Machine-learning estimates, not calculations

With estimated r2SCAN, we obtain for Ge substituting Zn and migrating via a Zn vacancy in the 0 charge state in zinc-blende ZnS a long-range migration barrier of 1.79 eV.

With surrogate r2SCAN, we obtain for interstitially diffusing P in charge state +1 in HfZrO4 (ordered ferroelectric) a migration barrier of 1 eV.

Calculations on Cd_Si with a neighbouring V_Si in charge state -3 in SiC (4H) with surrogate r2SCAN yield a migration energy of 3.23 eV.

With ML-r2SCAN, we obtain for the -6 state of Ca_Ge–V_Ge pair in GeO2 (P42/mnm) (rutile) an energy barrier for diffusion (excluding formation) of 2.49 eV.

Calculations on Hf_i^0 in Al2O3 (C2/m) (θ-phase) with ML-r2SCAN yield a diffusion barrier of 1.33 eV.

Calculations on interstitial Y in the +1 charge state in monoclinic ZrO2 with estimated r2SCAN yield a migration energy of 2.27 eV.

Calculations on the N interstitial, q = +1 in HfO2 (P21/c) (monoclinic) with ML-estimated r2SCAN yield a migration energy of 2.37 eV.

With estimated r2SCAN, we obtain for diffusing Be interstitials carrying total charge +2 in YF3 (orthorhombic) a rate-limiting migration barrier of 0.95 eV.

Calculations on Cr atom at an interstitial site with charge +3 in zinc-blende ZnTe with ML-predicted r2SCAN yield a migration enthalpy of 1.13 eV.

With estimated HSE06, we obtain for migration of interstitial cobalt in Sc2O3 (Ia-3) (bixbyite, charge +1) a hopping barrier for long-range diffusion of 1.32 eV.

With ML-estimated HSE06, we obtain for Ru atom at an interstitial site [0] in BeO (P63mc) (wurtzite) a migration energy of 0.99 eV.

Calculations on migration of interstitial As in TiO2 (P42/mnm) (rutile, charge -1) with estimated HSE06 yield a migration barrier of 0.93 eV.

With ML-r2SCAN, we obtain for mobile interstitial Sn [0] in fluorite CaF2 a kinetic barrier to long-range diffusion of 0.79 eV.

With estimated r2SCAN, we obtain for interstitially diffusing B in the -1 charge state in rhombohedral LiTaO3 a long-range migration barrier of 1.36 eV.

With estimated r2SCAN, we obtain for Cd(Si) diffusing via V(Si) with charge 0 in Si (diamond-cubic) a migration barrier of 1.92 eV.

Calculations on Ge migration by the interstitial mechanism in ZnSe (F-43m) (zinc-blende, charge 0) with estimated r2SCAN yield an energy barrier for diffusion (excluding formation) of 0.64 eV.

With ML-predicted r2SCAN, we obtain for Pd_i in charge state +2 in BAs (F-43m) (zinc-blende) a migration energy of 1.61 eV.

Calculations on the P_O–V_O complex in charge state +1 in Ga2O3 (β-phase) with ML-r2SCAN yield a migration barrier of 2.41 eV.

With estimated r2SCAN, we obtain for diffusing Hf interstitials in the +2 charge state in rhombohedral LaAlO3 a migration barrier of 1.77 eV.